Estimated by a model fitted to DFT

When Fm-3m NbC(100) on P-4m2 AlInAs2(100) [zincblende (110)] is calculated with ML-r2SCAN+rVV10 (remark: this method failed a lab check: work of separation), the ideal work of separation (W_sep) is 0.86 J/m^2.
We ran ML-r2SCAN+rVV10 on P3112 V6C5(0001) on Fm-3m ThSe(100) and found that its ideal work of separation (W_sep) is 2.87 J/m^2.